Estimates from a network trained on simulations for materials that may not exist (not first-principles results).

AgH₃N₄O₂Si₃ in P-1, #2 by ML-r²SCAN+rVV10 → estimated volume deformation potential of the minimum direct band gap -0.84 eV
AlSe₂ in Pm, #6 by ML-r²SCAN+rVV10 → estimated volume deformation potential of the minimum direct band gap 0.04 eV
Al₂S₁₃SeY₆Zr in P-1, #2 by ML-r²SCAN → estimated volume deformation potential of the minimum direct band gap 1.30 eV
Ba2SrCdSbAs3 in R3m by ML-r²SCAN+rVV10 → estimated volume deformation potential of the minimum direct band gap -2.47 eV
O₃Te in Cmcm, #63 by ML-r²SCAN+rVV10 → estimated volume deformation potential of the minimum direct band gap -6.01 eV
Bi2Ga2Sc2O9 in P-1 by ML-r²SCAN → estimated volume deformation potential of the minimum direct band gap 1.89 eV
BaGa2Te2S2 in Cccm by ML-r²SCAN+rVV10 → estimated volume deformation potential of the minimum direct band gap 0.80 eV
Al₇Li₇STe₁₆ in P4/m, #83 by ML-r²SCAN+rVV10 → estimated volume deformation potential of the minimum direct band gap 0.69 eV
AsOS₂Sb in P4/nmm, #129 by ML-r²SCAN+rVV10 → estimated volume deformation potential of the minimum direct band gap 1.75 eV
double perovskite Ca₂InNbO₆ by ML-r²SCAN → estimated volume deformation potential of the minimum direct band gap -3.83 eV
Ni₇O₁₆Sn in P-3m1, #164 by ML-r²SCAN+U → estimated volume deformation potential of the minimum direct band gap 1.28 eV
BaGaPSiSr in P2₁/m, #11 by ML-r²SCAN+rVV10 → estimated volume deformation potential of the minimum direct band gap 0.89 eV
CaYAuOS2 in Cmcm by ML-r²SCAN → estimated volume deformation potential of the minimum direct band gap -1.06 eV
Ca₂O₅P₂ in P-1, #2 by ML-r²SCAN → estimated volume deformation potential of the minimum direct band gap 0.61 eV
LuAl3O6 in P42/nmc by ML-r²SCAN → estimated volume deformation potential of the minimum direct band gap -6.93 eV
SrNiZn2F8 in P-1 by ML-r²SCAN+U → estimated volume deformation potential of the minimum direct band gap -0.99 eV
O₁₃P₂Te₄ in P2₁/c, #14 by ML-r²SCAN+rVV10 → estimated volume deformation potential of the minimum direct band gap -2.31 eV
CLa₂N₂O₂ in P6₃/mmc, #194 by ML-r²SCAN → estimated volume deformation potential of the minimum direct band gap -2.60 eV
AsKO₅V in R3, #146 by ML-r²SCAN+U → estimated volume deformation potential of the minimum direct band gap 0.71 eV
Ag₂F₁₀H₁₆I₄N₄ in P-1, #2 by ML-r²SCAN+rVV10 → estimated volume deformation potential of the minimum direct band gap 1.00 eV
Ag₂Cr₂IrLa₂S₁₀Ti in Cmc2₁, #36 by ML-r²SCAN → estimated volume deformation potential of the minimum direct band gap 0.38 eV
FMgPSr in P4/nmm, #129 by ML-r²SCAN → estimated volume deformation potential of the minimum direct band gap 0.28 eV
As₆K₂Si₇ in C2/m, #12 by ML-r²SCAN+rVV10 → estimated volume deformation potential of the minimum direct band gap 1.38 eV
Zn(BrO3)2 in P21 by ML-r²SCAN → estimated volume deformation potential of the minimum direct band gap 1.22 eV